Learned estimates of DFT results for real and hypothetical materials (not first-principles results):

Compound  Theory  Remark  Result
AlAs1−xSbx (x = 0.875)/AlAs1−xSbx (x = 0.5625) grown on InAs(110)  ML-HSE06 + spin-orbit coupling  this method failed a lab check  barrier height for holes going from AlAs0.125Sb0.875 to AlAs0.4375Sb0.5625 0.13 eV
GaSb/CdS1−xTex (x = 0.375) grown on CdSe0.875Te0.125(001)  ML-HSE06 + spin-orbit coupling  this method failed a lab check  barrier height for holes going from GaSb to CdS0.625Te0.375 1.15 eV
In0.875Ga0.125As0.5Sb0.5/InP grown on In0.875Ga0.125P(001)  ML-HSE06 + spin-orbit coupling  this method failed a lab check  barrier height for holes going from In0.875Ga0.125As0.5Sb0.5 to InP 1.17 eV
In0.625Al0.25Ga0.125As/In0.375Al0.625As0.5625P0.4375 grown on InP(001)  ML-HSE06 + spin-orbit coupling  this method failed a lab check  barrier height for holes going from In0.625Al0.25Ga0.125As to In0.375Al0.625As0.5625P0.4375 0.28 eV
Zn0.5625Cd0.4375Se/GaAs0.875Sb0.125 on Zn0.625Cd0.375Se(001)  ML-HSE06 + spin-orbit coupling  this method failed a lab check  barrier height for holes going from Zn0.5625Cd0.4375Se to GaAs0.875Sb0.125 -1.05 eV
In0.25Al0.1875Ga0.5625As/Al0.25Ga0.75As0.8125P0.1875 grown on GaAs0.9375P0.0625(001)  ML-HSE06 + spin-orbit coupling  this method failed a lab check  barrier height for holes going from In0.25Al0.1875Ga0.5625As to Al0.25Ga0.75As0.8125P0.1875 0.22 eV
Cd0.125Mg0.875Te/Zn0.3125Cd0.6875Te on CdTe(001)  ML-HSE06 + spin-orbit coupling  this method failed a lab check  barrier height for holes going from Cd0.125Mg0.875Te to Zn0.3125Cd0.6875Te -0.63 eV
CdTe/ZnSe grown on CdTe(001)  ML-HSE06 + spin-orbit coupling  this method failed a lab check  barrier height for holes going from CdTe to ZnSe 0.14 eV
MgS0.5625Se0.1875Te0.25/In0.6875Al0.3125As on AlAs0.5Sb0.5(001)  ML-HSE06 + spin-orbit coupling  this method failed a lab check  barrier height for holes going from MgS0.5625Se0.1875Te0.25 to In0.6875Al0.3125As -1.15 eV
HgxMg1−xS (x = 0.625)/In0.4375Ga0.5625As0.9375Sb0.0625 grown on ZnS0.5Se0.5(110)  ML-HSE06 + spin-orbit coupling  this method failed a lab check  barrier height for holes going from Hg0.625Mg0.375S to In0.4375Ga0.5625As0.9375Sb0.0625 -1.40 eV
In0.1875Ga0.8125As0.375P0.625/ZnS0.25Se0.0625Te0.6875 grown on MgSe0.875Te0.125(001)  ML-HSE06 + spin-orbit coupling  this method failed a lab check  barrier height for holes going from In0.1875Ga0.8125As0.375P0.625 to ZnS0.25Se0.0625Te0.6875 0.24 eV
Si0.40625Ge0.59375/Si0.1875Ge0.8125 on Si0.96Ge0.04(110)  ML-HSE06 + spin-orbit coupling  this method failed a lab check  barrier height for holes going from Si0.40625Ge0.59375 to Si0.1875Ge0.8125 -0.23 eV